Estimated by a model fitted to DFT

{"compound": "TbMg(110)/disilicon dinitride oxide (110)", "method": "surrogate r2SCAN+rVV10", "remark": "this method failed a lab check: work of separation", "work of separation [J/m^2]": 2.6}
{"compound": "P-4m2 InGaP2(112) [zincblende (110)] on Cc Cu2SnS3(010)", "method": "surrogate r2SCAN+rVV10", "work of separation [J/m^2]": 1.6}
{"compound": "NdCd(111)/HfRu(100)", "method": "surrogate r2SCAN+rVV10", "work of separation [J/m^2]": 3.5}
{"compound": "trinickel boride (010)/TbZn(110)", "method": "surrogate r2SCAN+rVV10", "work of separation [J/m^2]": 3.8}
{"compound": "vanadium dihydride (111)/hafnium monosilicide (001)", "method": "surrogate r2SCAN+rVV10", "work of separation [J/m^2]": 2.2}
{"compound": "Rh(001) on ZrN(110) (rock salt structure)", "method": "surrogate r2SCAN+rVV10", "remark": "this method has passed no lab check, and failed one on pairs that react", "work of separation [J/m^2]": 4.6}
{"compound": "strontium peroxide (001)/wurtzite copper(I) iodide (101̄0)", "method": "surrogate r2SCAN+rVV10", "work of separation [J/m^2]": 0.3}
{"compound": "aluminum arsenate (101̄2)/phosphorus pentoxide (100)", "method": "surrogate r2SCAN+rVV10", "work of separation [J/m^2]": 1}